{"formula": "amorphous S64Te36", "xc": "ML-r2SCAN with HSE06's shift", "remark": "a learned potential made the glass; this method failed a lab check", "predicted E_Tauc [eV]": 0.94}
{"formula": "AlSiCaON glass (33.1 at.% Al, 5.8 at.% Si, 2.5 at.% Ca, 48.7 at.% O and 10 at.% N)", "xc": "ML-r2SCAN with HSE06's shift", "remark": "a learned potential made the glass; this method failed a lab check", "predicted E_Tauc [eV]": 5.17}
{"formula": "Ge-Te-As glass (35 at.% Te and 7 at.% As, balance Ge)", "xc": "ML-r2SCAN with HSE06's shift", "remark": "a learned potential made the glass; this method failed a lab check", "predicted E_Tauc [eV]": 0.33}
{"formula": "AlHfON glass (23.6 at.% Al, 18.6 at.% Hf, 28.3 at.% O and 29.5 at.% N)", "xc": "ML-r2SCAN with HSE06's shift", "remark": "a learned potential made the glass; this method failed a lab check", "predicted E_Tauc [eV]": 3.72}